Surrogate-model predictions for materials that may not exist.

formula, space group, functional, r2SCAN electronic dielectric constant
LiLa2NS2, #164, ML-r2SCAN, 6.46